Estimates, from a fitted model

For each compound: ML-estimated bandgap [eV]; ML-estimated volume per atom [Å³]; ML-estimated thermal conductivity [W/(cm K)]; ML-estimated melting point T_m [K]; ML-estimated Debye temperature [K]
Nd8Bi2S15 is 1.62, 23, 0.0081, 1702, 272
Cs3P0.2As0.8O3 is 3.70, 25, 0.0055, 927, 155
Sn0.97Ge0.03S2 is 2.21, 23, 0.0365, 1006, 227
Pr0.04Gd1.96CCl2 is 0.41, 23, 0.0295, 1466, 241
Tl2Sn(PS3)2 is 2.30, 25, 0.0061, 817, 168
Ag7BiLa2S2Te6 is 0.54, 27, 0.00266, 1185, 161
Sr0.9Ba0.1Te is 3.43, 37, 0.0310, 1962, 203
K0.23Sr3SbN0.69O0.06 is 0.84, 31, 0.0101, 1530, 245